Machine-learning estimates, not calculations

Crystal  Method  Remark  Work of separation [J/m^2]
Tl(0001) coating on RhSi(001)  ML-estimated r2SCAN+rVV10  this method has passed no lab check, and failed one on pairs that react  1.47